Surrogate-model predictions for materials that may not exist:

ML-r2SCAN meta-GGA gives a (211) slab of Cu$_{2}$NbGe$_{2}$ (P4/mbm, tetragonal) a H adsorption energy (r2SCAN) of -0.58 eV.
ML-r2SCAN+rVV10 gives amorphous Si11Ge19Se70 (remark: a learned potential made the glass) an energy of formation of -0.24 eV per atom.
ML-r2SCAN+U+rVV10 predicts that TlFe(GeO$_{3}$)(SO$_{3}$) (C2/c, monoclinic) has a shear modulus μ of 24.0 GPa.
ML-r2SCAN with HSE06 band edges predicts that a substitutional F impurity at the O site (F$_{O}$) in ordered Hf$_{0.75}$Ti$_{0.25}$O$_{2}$ (I$\bar{4}$2m, tetragonal) (at the chemical potential limit most favorable to the defect) (remark: further charges may be stable) has a ΔH$_{f}$ (E$_{F}$ = E$_{VBM}$ + E$_{g}$/2) of -0.94 eV.
ML-r2SCAN meta-GGA predicts that scheelite-type gadolinium vanadate has an optical dielectric constant calculated with r2SCAN of 4.75.
ML-r2SCAN+rVV10 gives a (10$\bar{1}$1) slab of CsSc$_{2}$Zr$_{4}$N$_{7}$ (P$\bar{6}$m2, hexagonal) a surface energy per unit area of 1.56 J m⁻².
ML-r2SCAN+rVV10 predicts that amorphous Hf$_{0.45}$Ca$_{0.39}$Ta$_{0.16}$O$_{1.69}$ (remark: a learned potential made the glass) has an energy of formation of -3.49 eV per atom.
ML-r2SCAN+rVV10 predicts that diindium pentatelluride (P2$_{1}$/c, monoclinic) has an isotopically pure average lattice thermal conductivity at room temperature (r2SCAN, BTE) of 1.27 W/(m·K).
ML-r2SCAN meta-GGA predicts that Ba$_{2}$VAgP (P4/mmm, tetragonal) has a ΔH$_{f}$ of -0.51 eV per atom.
ML-r2SCAN with HSE06's shift gives amorphous Hf$_{0.73}$Al$_{0.22}$Zr$_{0.05}$O$_{1.89}$ (remark: a learned potential made the glass; this method failed a lab check) an estimated Tauc band gap of 5.50 eV.
ML-r2SCAN with HSE06 band edges gives Mg on Ta's site in Mg2TaN3 (C2/c) (in the growth that favours it most) (remark: further charges may be stable) a ΔH$_{f}$ (E$_{F}$ = E$_{VBM}$ + E$_{g}$/2) of 2.69 eV.
ML-r2SCAN meta-GGA predicts that Re$_{6}$OsIr (I4$_{1}$md, tetragonal) has a shear modulus μ of 215 GPa.
ML-r2SCAN with HSE06's shift predicts that amorphous Ge$_{0.18}$Te$_{0.17}$Se$_{0.65}$ (remark: a learned potential made the glass; this method failed a lab check) has an estimated Tauc band gap of 1.33 eV.
ML-DFT (PBEsol) gives HfMgZr$_{2}$Al$_{2}$Zn$_{6}$ (Imm2, orthorhombic) an incompressibility of 109 GPa.
ML-r2SCAN meta-GGA gives Nb$_{2}$CoZn (P4/mmm, tetragonal) a ΔH$_{f}$ of -0.04 eV per atom.
ML-r2SCAN with HSE06 band edges gives a Li contact to AlN(000$\bar{1}$) (remark: this method failed a lab check) an n-SBH of 2.39 eV.
ML-r2SCAN meta-GGA gives a (015) slab of VW$_{2}$B$_{4}$ (Immm, orthorhombic) a work function of 4.66 eV.
ML-r2SCAN meta-GGA predicts that the (11-21) surface of Zr7ReB16 (P6/mmm) has a work function of 4.18 eV.
ML-r2SCAN+U and PBEsol+U predicts that CdNiPt$_{3}$O$_{8}$ (R$\bar{3}$m, rhombohedral) has a static ε$_{r}$ of 10.0.
ML-r2SCAN+rVV10 with HSE06 band edges predicts that a WO$_{3}$(001)/CaSe(100) stack has a valence-band offset (WO$_{3}$ minus CaSe) of -2.30 eV.
ML-r2SCAN+rVV10 gives a (121) slab of CsRbMgGeTe$_{4}$ (I$\bar{4}$, tetragonal) a surface energy per unit area of 0.35 J m⁻².
ML-HSE06 hybrid DFT predicts that TiV2WO10 (P21) has a high-frequency dielectric constant of 4.37.
ML-r2SCAN+rVV10 predicts that Ba$_{4}$Mn$_{2}$SiPt (Cmmm, orthorhombic) has a plasma frequency of 1.32 eV.
ML-r2SCAN+rVV10 predicts that amorphous As30S40Se30 (remark: a learned potential made the glass) has a density (d) of 3.51 g/cm3.